| formula | method | remark | volumetric mass density [g/cm³] |
|---|---|---|---|
| Ti0.66Hf0.18Al0.16 metallic glass | ML-DFT-r2SCAN | a learned potential made the glass | 6.31 |
| a-Mo0.07Sb0.12Te0.62Se0.19 | ML-r2SCAN+rVV10 | a learned potential made the glass | 5.58 |
| Al0.46Fe0.38B0.16 metallic glass | ML-DFT-r2SCAN | a learned potential made the glass | 4.79 |
| amorphous Sb41In36Se23 | ML-r2SCAN+rVV10 | a learned potential made the glass | 6.10 |
| Fe0.44Co0.27C0.29 metallic glass | ML-DFT-r2SCAN | a learned potential made the glass | 7.48 |
| Co0.78Y0.09Sb0.13 metallic glass | ML-DFT-r2SCAN | a learned potential made the glass | 8.11 |
| amorphous Al66Nb24Si10 oxide | ML-r2SCAN+rVV10 | a learned potential made the glass | 3.60 |
| a-YMgZrOxNy (Y:Mg:Zr = 69:25:6, O:N = 56:44) | ML-r2SCAN+rVV10 | a learned potential made the glass | 4.69 |
| amorphous Mg84Ca16 oxide | ML-r2SCAN+rVV10 | a learned potential made the glass | 2.92 |
| a-SiLaOxNy (Si:La = 83:17, O:N = 28:72) | ML-r2SCAN+rVV10 | a learned potential made the glass | 3.72 |
| a-Co0.45Ti0.07B0.48 | ML-DFT-r2SCAN | a learned potential made the glass | 6.99 |
| a-P0.62Al0.38O2.12 | ML-r2SCAN+rVV10 | a learned potential made the glass | 2.49 |
| amorphous Hf46Ti41Si13 oxide | ML-r2SCAN+rVV10 | a learned potential made the glass | 6.32 |
| amorphous Si71Fe29 oxide | ML-r2SCAN+rVV10 | a learned potential made the glass | 2.72 |
| amorphous Ge9Se84La7 | ML-r2SCAN+rVV10 | a learned potential made the glass | 4.47 |
| a-SiBOxNy (Si:B = 55:45, O:N = 52:48) | ML-r2SCAN+rVV10 | a learned potential made the glass | 2.32 |